Estimates, from a fitted model

For each compound: ML-estimated bandgap [electronvolts]; ML-estimated static dielectric constant; ML-estimated highest phonon frequency [cm-1]
K2PAgS4 2.79, 8, 587
BaMnF9 2.67, 6.6, 760
K3Ge2F7 5.13, 7.9, 544
Ca2BrN 3.05, 12, 425
Hf0.92Co0.08S2 1.86, 21, 344
PrY0.01Sc0.99O3 (#62) 5.65, 25, 664
SmCeF4 2.42, 10, 375
EuAg0.99Cu0.01PSe4 1.99, 12, 398
P0.8As0.2Te2 0.81, 34, 347
Nb2TeO8 3.28, 22, 932
Ag2Gd2MoSe8Sr2 1.40, 17, 240
Y2.9Cr0.1In5S12 1.72, 18, 359
Sr0.05Ba1.95Mn3As2O2 0.90, 18, 381
Ta2Tl3AgSe12 (#14) 1.03, 19, 285
Fm-3m Pb0.96Sn0.04Te 0.26, 410, 35.2
CaCd2N2 1.23, 22, 421
CeTe2Hg3F6 2.85, 16, 432
ErBiMo2O9 2.83, 19, 921
In0.2SbGa0.8 0.54, 16, 223
Mg3(PrO3)2 5.35, 19, 633
La6P3IBr10 2.39, 13, 299
Sr2ZrSiO6 (#225) 5.25, 23, 882
Rb2Sb 0.62, 10, 144
Hg3Te2Cl1.7Sb0.3 2.11, 25, 250